MnZn₂Cu₅Au₃ (space group P6̄m2) | ML-DFT (r2SCAN) | max. atomic-sphere spin moment m_s 4.12 μ_B
Ti₅Mn₄Al₂Ni₅ (space group P31m) | ML-DFT (r2SCAN) | max. atomic-sphere spin moment m_s 2.74 μ_B
UTl₃SbS₅ (space group P3₂21) | ML-r²SCAN+rVV10 | max. atomic-sphere spin moment m_s 1.75 μ_B
Hf₁₃H₉MnNO₅ (space group Imma) | ML-r²SCAN+rVV10 | max. atomic-sphere spin moment m_s 2.73 μ_B
NiTa3Au4 (space group I4/mmm) | ML-DFT (r2SCAN) | max. atomic-sphere spin moment m_s 0.56 μ_B
Pr₃Si₁₁IrRu₃Pt₃ (space group P3m1) | ML-DFT (r2SCAN) (remark: 4f moments left out) | max. atomic-sphere spin moment m_s 0.27 μ_B
MnRh₁₄Au (space group R3̄m) | ML-DFT (r2SCAN) | max. atomic-sphere spin moment m_s 3.78 μ_B
Y₂Mn₂Sr₂Al (space group C2/m) | ML-DFT (r2SCAN) | max. atomic-sphere spin moment m_s 3.77 μ_B